Approximate values from a learned model for known or invented materials.

Ce2TaO6 (Immm) by ML-r2SCAN -> energy of formation -3.6 eV/atom
a-Nb₀.₆Mg₀.₄O₂.₁/4H-SiC stack by ML-r2SCAN with hybrid band edges (remark: a learned potential made the glass; this method failed a lab check) -> electron barrier 0.0 eV
Mg₂RuPtN₂(101̄3) surface (P3̄m1) by ML-r2SCAN -> work function 4.0 eV
La₉Ti₆CdTe₄N₆ (Cmcm) by ML-PBEsol -> predicted band gap 0.0 eV
β-AlGaO3/β-Al1.5Ga0.5O3 on β-In0.25Ga1.75O3(010) by an ML model of a dielectric-dependent hybrid+SOC (remark: this method failed a lab check) -> electron barrier from the first layer into the second 0.4 eV
Ba₃Y₂MoO₉ (Immm) by ML-r2SCAN -> mean electron mass 1.5 m_e
Cs₃AlTe₄ (Pbam) by ML-HSE06 -> predicted band gap 2.0 eV
bilayer HfTiS6 by ML-r2SCAN+rVV10 (remark: this method failed a lab check) -> work of separation 0.33 J/m²
Ru (P63/mmc), dilute Sn solute by ML-r2SCAN -> heat of solution from its element 0.8 eV
Sr5HfZrTe4O5 (Cmc21) by ML-r2SCAN0 -> static permittivity 12
BaBiFeTiO6 (Pmc21) by ML-HSE06 -> electronic permittivity 5.2
InAgP₂Se₆ homobilayer by ML-r2SCAN+rVV10 (remark: this method failed a lab check) -> work of separation 0.26 J/m²
P2WO8 (Cmm2) by ML-r2SCAN -> electronic permittivity by r2SCAN 3.3
MnVF₄ (Cmmm) by ML-r2SCAN+U -> predicted band gap 2.1 eV
(SbH4)2Np(SbH3)Cl5 (Pnma) by ML-r2SCAN+U+rVV10 -> mean electron mass 13 m_e
SrIBr₂ (C2/m) by ML-r2SCAN+rVV10 -> mean electron mass 2.1 m_e